Crystal  Space group  Functional  Reflectivity at 550 nm [%]
YRh2Ru  Pnma  ML-r²SCAN  63.9
PtTi2Te6  P-31m  ML-r2SCAN+rVV10  39.8
Zr3Ni2PtIn3  P-62m  ML-r²SCAN  56.2
BaTi3Bi4  Fmmm  ML-r2SCAN+rVV10  48.4
YSc2Au4Si4  Immm  ML-r²SCAN  50.9
Li2Pd2Ge  R-3m  ML-r²SCAN  58.1
Nb2AlInFe3Pt5  P-31m  ML-r²SCAN  54.4
Rb3Sr(BO3)2  P-3m1  ML-r²SCAN  5.0
Pd7InAl2  I4/mmm  ML-r²SCAN  61.2
Hf2Cu4Sn2Te9Au2  Cm  ML-r²SCAN  39.5
Ca5Zn3Pt26Rh  Pbam  ML-r²SCAN  64.9
TiRhAu4  C2/m  ML-r²SCAN  57.9
InGa2  P6_3/mmc  ML-r²SCAN  91.6
MgRhIr2Zn6  Cmmm  ML-r²SCAN  52.3
Sc5Pt6Ga  Immm  ML-r²SCAN  49.6
Y3MgRu  Fmmm  ML-r²SCAN  53.1
LaIr2Al3  Cmcm  ML-r²SCAN  50.0
V10Mo2Ir3O25  P-1  ML-r2SCAN+U  22.6
Sc2Pt2Ag  Cmmm  ML-r²SCAN  45.1
Mg4Bi  C2/m  ML-r²SCAN  73.8
Ta3VCrGa5Co6  P4/mmm  ML-r²SCAN  52.9
LaGa3  P6_3/mmc  ML-r²SCAN  63.8
WMg6Zn5  Cmmm  ML-r²SCAN  67.7
YCo2Al9  R-3  ML-r²SCAN  57.8
ordered La3Te1.6S2.4  R-3  ML-r²SCAN  23.6
Ir5PtBi2  Pbam  ML-r²SCAN  62.6
BaMg2Rh  Pmmm  ML-r²SCAN  52.8
Ca3RhGe7  Amm2  ML-r²SCAN  54.0
BaZnP  Pnma  ML-r²SCAN  30.4
YNiMoCo5  Imm2  ML-r²SCAN  60.3
NiIrSi2  Pmc2_1  ML-r²SCAN  46.0
MgTi4Fe5  P4/mmm  ML-r²SCAN  50.3